Calculated results with some random noise added

approximate HSE06 run on silicon-I, S on a lattice site neighboring B on a lattice site finished: binding energy Eb for B_Si (q = -1) + S_Si (q = +1) → (B_Si-S_Si) (q = 0) (positive means attraction) = 0.24 eV
approximate r2SCAN run on monoclinic hafnium dioxide, Ni hopping between interstitial positions, doubly positive (remark: At the highest saddle the closed shell isn't the lowest electronic state; If the spin changes on the way, to 2 unpaired electrons, the barrier in r2SCAN could be as low as 3.27 eV; If the spin changes on the way, to 2 unpaired electrons, the barrier in HSE06 could be as low as 3.10 eV) finished: ΔEm for migration in the (1 0 0) plane = 4.03 eV
approximate r2SCAN run on θ-aluminium oxide, F hopping between interstitial positions, singly negative finished: migration energy along [0 1 0] = 0.53 eV
approximate HSE06 run on monoclinic HZO (space group Pc, No. 7), Y dopant on a Zr site neighboring a W dopant on a Hf site, ordered alloy (remark: some electrons of W_Hf–Y_Zr(-5) may be the host's own; some electrons of W_Hf–Y_Zr(-7) may be the host's own; W_Hf–Y_Zr(-7) may not be converged) finished: (-5/-7) CTL above the VBM = 5.69 eV
approximate HSE06 run on 4H-silicon carbide (space group P63mc, No. 186), vanadium dopant on a Si site neighboring a Mg dopant on a Si site finished: (+1/0) CTL above the VBM = 0.41 eV
approximate HSE06 run on wurtzite aluminum nitride, Mn hopping between interstitial positions, singly positive (remark: The lowest form's or the saddle's largest moves, in the smaller cell and then in HSE06, add up to over 0.8 Å, so HSE06's value is less sure; At the highest saddle the closed shell isn't the lowest electronic state; If the spin changes on the way, to 4 unpaired electrons, the barrier in r2SCAN could be as low as 0.92 eV; If the spin changes on the way, to 4 unpaired electrons, the barrier in HSE06 could be as low as 0.72 eV; If the spin changes on the way, to 2 unpaired electrons, the barrier in r2SCAN in the smaller cell could be as low as 1.69 eV) finished: ΔEm for migration in the (0 0 1) plane = 2.78 eV
approximate HSE06 run on α-quartz silicon dioxide (space group P3221, No. 154), N dopant on an O site neighboring a C dopant on an O site (remark: C_O–N_O(-1) has rearranged away from the named sites; C_O–N_O(-1) may not be converged) finished: binding energy Eb for C_O (q = 0) + N_O (q = -1) → (C_O-N_O) (q = -1) (positive means attraction) = 0.51 eV
approximate r2SCAN run on fluorite-type calcium fluoride, Na hopping between interstitial positions, singly positive finished: migration barrier for 3D diffusion = 2.39 eV
approximate HSE06 run on monoclinic ZrO2 (space group P21/c), C on O's site next to Hf on Zr's site (remark: C_O–Hf_Zr(+6) may not be converged) finished: (+6/+4) CTL above the VBM = 2.63 eV